Approximate values from a learned model for known or invented materials (not simulated directly):

When the Os(10-10)–single-layer PbI2 interface is calculated with ML-r2SCAN+rVV10 with HSE06 band edges (remark: this method failed a lab check), the n-type Schottky barrier height is 0.22 eV.
When the TiSe2–single-layer HfS2 interface is calculated with ML-r2SCAN+rVV10 with HSE06 band edges (remark: this method failed a lab check), the n-type Schottky barrier height is 0.58 eV.
We ran ML-r2SCAN+rVV10 with HSE06 band edges on the Bi(0001)–single-layer SnS interface (remark: this method failed a lab check) and found that its n-type Schottky barrier height is 1.00 eV.
We ran ML-r2SCAN+rVV10 with HSE06 band edges on the MoSi2(110)–single-layer ZrSe2 interface (remark: this method failed a lab check) and found that its n-type Schottky barrier height is 0.28 eV.
We ran ML-r2SCAN+rVV10 with HSE06 band edges on the Au(100)–single-layer PtTe2 interface (remark: this method failed a lab check) and found that its n-type Schottky barrier height is 0.79 eV.
We ran ML-r2SCAN+rVV10 with HSE06 band edges on monolayer HfSe2 on Nb2CS2 (remark: this method failed a lab check) and found that its n-type Schottky barrier height is 0.88 eV.
We ran ML-r2SCAN+rVV10 with HSE06 band edges on the ZrTe2–single-layer PdSe2 interface (remark: this method failed a lab check) and found that its n-type Schottky barrier height is 1.29 eV.
When monolayer HfS2 on Ta2Se is calculated with ML-r2SCAN+rVV10 with HSE06 band edges (remark: this method failed a lab check), the n-type Schottky barrier height is 0.23 eV.
When monolayer WSi2N4 on TaSe2 is calculated with ML-r2SCAN+rVV10 with HSE06 band edges (remark: this method failed a lab check), the n-type Schottky barrier height is 2.33 eV.
When the Mo(110)–single-layer BiOCl interface is calculated with ML-r2SCAN+rVV10 with HSE06 band edges (remark: this method failed a lab check), the n-type Schottky barrier height is -0.43 eV.
We ran ML-r2SCAN+rVV10 with HSE06 band edges on the Co(10-10)–single-layer arsenene interface (remark: this method failed a lab check) and found that its n-type Schottky barrier height is 0.82 eV.
We ran ML-r2SCAN+rVV10 with HSE06 band edges on the As(0001)–single-layer ZrNCl interface (remark: this method failed a lab check) and found that its n-type Schottky barrier height is 0.25 eV.